Approximate values: calculated results with some random noise added.

For vacancy-assisted diffusion of substitutional Si on Au sites in Au, approximate r2SCAN gives the binding energy of the solute-vacancy pair (positive when bound) as about 0.3 eV.
For Ti₃Ca in contact with a-SiO₂ (remark: a learned potential made the glass), we find the approximate r2SCAN work per unit area to separate the interface without relaxation to be 2.58 J/m2.
Approximate HSE06 | a Li_Ga-V_N pair in GaN | binding energy E_b (Li_Ga⁻² + V_N⁺¹ → (Li_Ga–V_N)⁻¹, positive if bound) | 2.38 eV
In the approximate r2SCAN description of the Σ11(332) boundary of molybdenum with O solute in interstice 2, the per-defect segregation energy is about -2.53 eV.
The (−1/−3) defect level above the top of the valence band obtained with approximate r2SCAN for C on O's site next to Sc on Hf's site in HfZrO4 (Pc, an ordered alloy) is 2.19 eV.
Next is the SiSe₂(100)/BaGeO₃(001) heterointerface, where approximate r²SCAN+rVV10 with HSE06 band edges puts the conduction-band offset (SiSe₂ minus BaGeO₃) at about -2.37 eV.
For an interstitial sodium impurity at the film-substrate interface of GaAs on Ge(001) (impurity sheet density 1.55×10¹⁴ cm⁻²), approximate HSE06 gives the impurity segregation energy (interface minus bulk GaAs) as -0.22 eV.
In the approximate r2SCAN description of Pd in Au at 750 K, the E_seg,min is 0.0 eV.
Q: What is the approximate r2SCAN binding energy of the solute-vacancy pair (positive when bound) for vacancy-assisted diffusion of substitutional Ga on Au sites in Au? A: 0.13 eV.
With approximate HSE06, the (−2/−3) defect level above the top of the valence band for Sn on Hf's site next to Ta on Hf's site in monoclinic HfO2 (P21/c) (remark: some electrons of Sn_Hf–Ta_Hf(-2) may be the host's own; some electrons of Sn_Hf–Ta_Hf(-3) may be the host's own) is about 5.3 eV.
In the case of an In_Zn-Si_Zn pair in ZnO, the binding energy E_b (neutral pair from neutral constituents, positive if bound) from approximate HSE06 is about -1.4 eV.
The lowest calculated energy vs. the NN pair (charge 0, separation 4.26 Å) that approximate r2SCAN assigns to F on O's site next to Ga on Sn's site in rutile SnO2 (P42/mnm) is 0.48 eV.
Estimated binding energy E_b (neutral pair from neutral constituents, positive if bound) for a F_O-Ta_Hf pair in ordered Hf₀.₅Zr₀.₅O₂ (Pc, no. 7, modeled as an ordered alloy) (approximate HSE06): 0.46 eV.
Applied to the Se dopant occupying Si site 1 in the amorphous Ti₀.₅₀Si₀.₅₀ contact film on Si (wide sample 9, neighboring atoms: 2 Ti and 2 Si), approximate r²SCAN (VASP, relaxed) gives the Φ_Bn shift as about -0.14 eV.
According to approximate HSE06, the metastable (+2/+1) defect level below the bottom of the conduction band for a Ge_Y-V_O pair in cubic Y₂O₃ (Ia-3, no. 206) equals 4.36 eV.
For a system consisting of a Ga_Ge-Sn_Ge pair in Ge, the approximate HSE06 binding energy E_b (neutral pair from neutral constituents, positive if bound) is about 0.5 eV.
The approximate HSE06 metastable (−2/−3) defect level below the bottom of the conduction band for a Ge_Si-Hᵢ pair in beta-Si₃N₄ (P6₃/m, no. 176) (remark: some electrons of Ge_Si–H_i(-3) may be the host's own) is -0.1 eV.
Here the E_seg,min for Ga dissolved in Co at 750 K is given by approximate r2SCAN as about -0.2 eV.
